Machine-learning estimates for materials that may not exist (not first-principles results):

fcc Au (100) on a cubic Y₂O₃ (110) substrate was studied in ML-r2SCAN+rVV10 with HSE06 band edges (remark: this method failed a lab check), where its E_c − E_F at the interface equals 3.02 eV.
I-4 Zr3Te(100) on P21/c Bi2O3(010) was studied in ML-r2SCAN+rVV10 with HSE06 band edges (remark: this method failed a lab check), where its E_c − E_F at the interface equals 0.86 eV.